ML estimates for materials that may not exist (not simulated directly).

When Sr on Li's site in LiRhS2 [I-42d] (in the growth that favours it most) is calculated with ML-r2SCAN with HSE06 band edges (remark: further charges may be stable), the formation energy with Fermi level in mid gap is 1.45 eV. We ran ML-r2SCAN with HSE06 band edges on an O-site vacancy in triclinic C<sub>11</sub>H<sub>8</sub>Cl<sub>2</sub>N<sub>2</sub>OS [P-1, #2] (in the growth that favours it most) (remark: further charges may be stable) and found that its formation energy with Fermi level in mid gap is 0.68 eV. When a La-site vacancy in orthorhombic LaAlZn<sub>3</sub>CO<sub>8</sub> [Pnma, #62] (in the growth that favours it most) is calculated with ML-r2SCAN with HSE06 band edges (remark: further charges may be stable), the formation energy with Fermi level in mid gap is 1.68 eV. We ran ML-r2SCAN with HSE06 band edges on antisite Ge on the Se sublattice in orthorhombic Ag<sub>2</sub>MgGeSe<sub>4</sub> [I222, #23] (in the growth that favours it most) (remark: further charges may be stable) and found that its formation energy with Fermi level in mid gap is 2.24 eV. We ran ML-r2SCAN with HSE06 band edges on Au vacancy in Cs3RbAu4 [Im-3m] (in the growth that favours it most) (remark: further charges may be stable) and found that its formation energy with Fermi level in mid gap is 0.27 eV. When a Se-on-As substitution in tetragonal MgAs<sub>4</sub> [P4<sub>1</sub>2<sub>1</sub>2, #92] (in the growth that favours it most) is calculated with ML-r2SCAN with HSE06 band edges (remark: further charges may be stable), the formation energy with Fermi level in mid gap is 1.36 eV. When interstitial Se in orthorhombic Sr<sub>2</sub>SO [Amm2, #38] is calculated with an ML model of the study of a defect (r2SCAN, against HSE06's band edges) (remark: further charges may be stable), the defect's formation energy in mid-gap, under the growth that favours it is 2.99 eV. When a F-on-Se substitution in monoclinic In<sub>2</sub>Se<sub>5</sub> [C2/m, #12] is calculated with an ML model of the study of a defect (r2SCAN+rVV10, against HSE06's band edges, with one trapped carrier's self-interaction removed) (remark: further charges may be stable), the defect's formation energy in mid-gap, under the growth that favours it is 0.75 eV. We ran ML-r2SCAN with HSE06 band edges on a Li-on-Mg substitution in orthorhombic trimagnesium diborate [Pnnm, #58] (in the growth that favours it most) (remark: further charges may be stable) and found that its formation energy with Fermi level in mid gap is -0.42 eV. When interstitial H in ZnSiO3 [C2/c] (in the growth that favours it most) is calculated with ML-r2SCAN with HSE06 band edges (remark: further charges may be stable), the formation energy with Fermi level in mid gap is 0.57 eV. When antisite S on the In sublattice in tetragonal AIS [I-42d, #122] (in the growth that favours it most) is calculated with ML-r2SCAN+rVV10 with HSE06 band edges (remark: further charges may be stable), the formation energy with Fermi level in mid gap is 2.33 eV. When a Li-on-Be substitution in tetragonal Ag<sub>2</sub>BeSiSe<sub>4</sub> [I-4, #82] (in the growth that favours it most) is calculated with ML-r2SCAN with HSE06 band edges (remark: further charges may be stable), the formation energy with Fermi level in mid gap is -0.18 eV. When Ba on Sr's site in SrSO4 [Pnma] (in the growth that favours it most) is calculated with ML-r2SCAN with HSE06 band edges (remark: further charges may be stable), the formation energy with Fermi level in mid gap is 0.18 eV. We ran ML-r2SCAN+rVV10 with HSE06 band edges on Al on Ti's site in Ba2TiS4 [P21/m] (in the growth that favours it most) (remark: further charges may be stable) and found that its formation energy with Fermi level in mid gap is 0.11 eV. When a Ca-on-La substitution in monoclinic La<sub>2</sub>SiO<sub>4</sub> [P2<sub>1</sub>, #4] (in the growth that favours it most) is calculated with ML-r2SCAN+rVV10 with HSE06 band edges (remark: further charges may be stable), the formation energy with Fermi level in mid gap is -0.24 eV. We ran ML-r2SCAN with HSE06 band edges on S vacancy in LiAlSiPtS6 [P-1] (in the growth that favours it most) (remark: further charges may be stable) and found that its formation energy with Fermi level in mid gap is 1.76 eV. When interstitial S in tetragonal CaAg<sub>2</sub>TiS<sub>4</sub> [I-42m, #121] (in the growth that favours it most) is calculated with ML-r2SCAN with HSE06 band edges (remark: further charges may be stable), the formation energy with Fermi level in mid gap is 0.83 eV. When a Si-on-Al substitution in orthorhombic CaAl<sub>4</sub>S<sub>7</sub> [Pmn2<sub>1</sub>, #31] (in the growth that favours it most) is calculated with ML-r2SCAN with HSE06 band edges (remark: further charges may be stable), the formation energy with Fermi level in mid gap is 0.47 eV. When interstitial Li in GaAl7Sb8 [P3m1] is calculated with an ML model of the study of a defect (r2SCAN, against HSE06's band edges) (remark: further charges may be stable), the defect's formation energy in mid-gap, under the growth that favours it is 0.48 eV. We ran ML-r2SCAN with HSE06 band edges on a Li-on-Mg substitution in monoclinic MgHfTa<sub>2</sub>O<sub>8</sub> [P2, #3] (in the growth that favours it most) (remark: further charges may be stable) and found that its formation energy with Fermi level in mid gap is 0.14 eV. When Se vacancy in As2Se3 [Pnma] (in the growth that favours it most) is calculated with ML-r2SCAN+rVV10 with HSE06 band edges (remark: further charges may be stable), the formation energy with Fermi level in mid gap is 0.82 eV. When a Te-site vacancy in tetragonal Ac<sub>2</sub>Cu<sub>2</sub>O<sub>2</sub>TeS [P4mm, #99] (in the growth that favours it most) is calculated with ML-r2SCAN with HSE06 band edges (remark: further charges may be stable), the formation energy with Fermi level in mid gap is 2.05 eV. When a Ga-on-Ag substitution in orthorhombic Cs<sub>4</sub>ErAgGe<sub>2</sub>Se<sub>8</sub> [Pmn2<sub>1</sub>, #31] (in the growth that favours it most) is calculated with ML-r2SCAN with HSE06 band edges (remark: further charges may be stable), the formation energy with Fermi level in mid gap is 1.05 eV. When a Si-on-B substitution in tetragonal Na<sub>4</sub>TlInB<sub>2</sub>S<sub>8</sub> [I-4, #82] (in the growth that favours it most) is calculated with ML-r2SCAN with HSE06 band edges (remark: further charges may be stable), the formation energy with Fermi level in mid gap is 0.50 eV. We ran ML-r2SCAN with HSE06 band edges on an As-on-Si substitution in trigonal BaSi<sub>4</sub>O<sub>9</sub> [P321, #150] (in the growth that favours it most) (remark: further charges may be stable) and found that its formation energy with Fermi level in mid gap is 1.17 eV. We ran an ML model of the study of a defect (r2SCAN, against HSE06's band edges) on interstitial H in cubic zinc(II) sulfide [F-43m, #216] (remark: further charges may be stable) and found that its defect's formation energy in mid-gap, under the growth that favours it is 2.16 eV. We ran ML-r2SCAN with HSE06 band edges on interstitial S in triclinic Lu<sub>2</sub>HfMgZnSO<sub>6</sub> [P-1, #2] (in the growth that favours it most) (remark: further charges may be stable) and found that its formation energy with Fermi level in mid gap is 3.22 eV. When a F-on-Te substitution in rhombohedral YBiThTe<sub>2</sub> [R3m, #160] (in the growth that favours it most) is calculated with ML-r2SCAN with HSE06 band edges (remark: further charges may be stable), the formation energy with Fermi level in mid gap is 1.38 eV. When interstitial H in orthorhombic Mg<sub>2</sub>Al<sub>4</sub>Si<sub>5</sub>O<sub>18</sub> [Cccm, #66] (in the growth that favours it most) is calculated with ML-r2SCAN with HSE06 band edges (remark: further charges may be stable), the formation energy with Fermi level in mid gap is 1.36 eV. We ran ML-r2SCAN with HSE06 band edges on Al on Si's site in GeSiS4 [I-4] (in the growth that favours it most) (remark: further charges may be stable) and found that its formation energy with Fermi level in mid gap is 0.25 eV. We ran ML-r2SCAN with HSE06 band edges on a S-on-O substitution in rhombohedral LaSb<sub>5</sub>O<sub>12</sub> [R-3m, #166] (in the growth that favours it most) (remark: further charges may be stable) and found that its formation energy with Fermi level in mid gap is 1.77 eV. We ran ML-r2SCAN with HSE06 band edges on interstitial F in BaTlF5 [P21/c] (in the growth that favours it most) (remark: further charges may be stable) and found that its formation energy with Fermi level in mid gap is 1.36 eV.